Predictions of a model fitted to DFT for real and hypothetical materials.

Ba6Hf2Mg3Ag6 in P212121, orthorhombic / ML-r2SCAN / Pugh's ratio B/G: 2.56
SrMg2P2 in R3m, rhombohedral / ML-r2SCAN + spin-orbit coupling / spin splitting of the conduction band: 0.1 meV
Sr5Ge3Mo3F2 in Cm, monoclinic / ML-r2SCAN (remark: probably metallic, and in good metals electrons carry most of the heat) / amorphous limit of the lattice thermal conductivity: 0.609 W/m·K
Sr4As2O in I4/mmm, tetragonal, H interstitial, at the chemical potential limit most favorable to the defect / ML-r2SCAN+rVV10 with HSE06 band edges (remark: further charges may be stable) / formation energy at the VBM for charge state -1: 2.24 eV